Estimates, from a fitted model

Table. ML-estimated volume per atom [Å³ per atom].
Sr<sub>4</sub>Sm<sub>2</sub>Cu<sub>2</sub>O<sub>9</sub>: 14.4
DyCd<sub>2</sub>S<sub>2</sub>IBr<sub>2</sub>: 29
SrZn<sub>2</sub>ZrO<sub>5</sub> (#127): 12.6
BCoMn<sub>3</sub>: 10.7
ScAsSe2O8: 13.9
LuPH<sub>8</sub>N<sub>3</sub>Cl<sub>3</sub>: 13.4
BaH<sub>20</sub>C<sub>14</sub>N<sub>2</sub>O<sub>2</sub>F<sub>12</sub>: 10.1
Ba2NiCrSe6: 24
RbSrH4Cl3O2: 17.1
RbCu<sub>3</sub>S<sub>2</sub>IO<sub>9</sub>: 14.7
Lu4Si6Ru7: 16.0
Be<sub>0.43</sub>Mg<sub>0.57</sub>O: 8.5
SrNa<sub>2</sub>Ge<sub>4</sub>: 26
Ca<sub>2</sub>PbAu<sub>1.84</sub>Ag<sub>0.16</sub>: 25
NaGeN: 14.8
Cr2LaLiO8: 13.5